Formula	Space group	System	Method	Remark	Result
Y3Mg2SbN6 (111)	C2/m, #12	-	ML-r2SCAN	-	ionization potential 3.80 eV
PdWFe2 (331)	Fm-3m, #225	-	ML-PBEsol	-	surface energy σ 2.65 J/m²
Ta3Zr on amorphous ZrO2	-	-	ML-r2SCAN	a learned potential made the glass; this method failed a lab check	WF_eff 3.81 eV
Te solute in Cu at 900 K	-	-	ML-r2SCAN	-	GB segregation free energy -0.91 eV
Pt2TiSi (130)	Cmcm, #63	-	ML-r2SCAN	-	work function φ 4.68 eV
MnZr2N3	P-3m1, #164	-	ML-r2SCAN, quasi-harmonic to first order	-	r²SCAN orientation-averaged coefficient of linear thermal expansion at 300 K 9.4 ppm/°C
bcc tantalum metal	-	dilute limit of La doping	ML-r2SCAN	-	solution energy relative to the elemental solute 2.89 eV
Na2Li7PaSeO10	P21/c	-	ML-r2SCAN	-	m_e* 2.17 m_0
ZnCdGa2SiGeP6	Cc	-	ML-r2SCAN	-	bulk modulus K 85 GPa
Cs4Cu21Au15 (0001)	P-3m1, #164	-	ML-r2SCAN+rVV10	-	surface energy σ 0.19 J/m²
Fm-3m TiN(100) on Pa-3 SrN2O6(111)	-	-	ML-r2SCAN+rVV10 with HSE06 band edges	this method failed a lab check	n-type Schottky barrier height 0.74 eV
amorphous Bi10P12Si78	-	-	ML-r2SCAN	a learned potential made the glass	dens. 3.90 g/cm^3
Mn4Zn3GaSi4	C2/m, #12	-	ML-r2SCAN	-	formation energy -0.11 eV per atom
YRhMoO6	Pna21	-	ML-HSE06	-	predicted band-gap energy 2.13 eV
Ti2Ga3–SiGe(110) interface	-	-	ML-r2SCAN with HSE06 band edges	this method failed a lab check	n-type Schottky barrier height 0.56 eV
KNaTl2Cl8 (101)	I-4, #82	-	ML-r2SCAN+rVV10	-	ionization potential 7.77 eV
film of Pd(111) on K-terminated KMgF3(001)	-	-	ML-r2SCAN+rVV10 with HSE06 band edges	-	n-type Schottky barrier height 5.92 eV
Nb5Al2Fe3O20	R-3m, #166	-	ML-HSE06	-	predicted band-gap energy 3.29 eV
zirconium carbosulfide (Zr2CS)	R-3m, #166	-	ML-r2SCAN	-	predicted band-gap energy 0.00 eV
Sr3Na2Sc2O5N2 (101)	I4/mmm, #139	from the bulk band edges	ML-r2SCAN	-	ionization potential 2.57 eV
KCdSI	Pmma, #51	migration of the potassium interstitial, ion charge: 1, path: the easiest	ML-HSE06 on a learned potential's paths	-	migration barrier 0.13 eV
RaV3O6	P1	-	ML-r2SCAN+U	without LO-TO splitting	top zone-centre optical mode 699 cm^-1
FeGa	Pnma	(101) surface	ML-r2SCAN	-	surface energy σ 1.38 J/m²
AcRhBr4	C2/m, #12	-	ML-r2SCAN+rVV10	-	formation energy -1.45 eV per atom
Na2AgTcF8	Cmmm, #65	-	ML-r2SCAN+U and HSE06	-	total (electronic + ionic) dielectric constant 5.62
CdGa2GeN4	I-42m, #121	Mg_Ga center	ML-DD-RSH-CAM	further charges may be stable	(0/1-) CTL above the VBM 0.42 eV
La2ZnCr9Ru6Pt6	P-31m	-	ML-r2SCAN	-	Drude plasma frequency 2.03 eV
amorphous Lu0.91Te0.09O1.545	-	-	ML-r2SCAN with HSE06's shift	a learned potential made the glass; this method failed a lab check	predicted Tauc band gap 4.32 eV
amorphous Si0.72Y0.19B0.09OxNy (N/(N+O) = 0.19)	-	-	ML-r2SCAN	a learned potential made the glass	DC dielectric constant 7.14
K4Nd2AgAsS7	Cmcm, #63	-	ML-r2SCAN+rVV10	4f levels left out	predicted band-gap energy 1.50 eV
Zn9Si3Ag4O16	Pca21, #29	-	ML-r2SCAN	-	m_e* 0.46 m_0
Nb3Fe3C	Fd-3m, #227	-	ML-r2SCAN	without LO-TO splitting	top zone-centre optical mode 656 cm^-1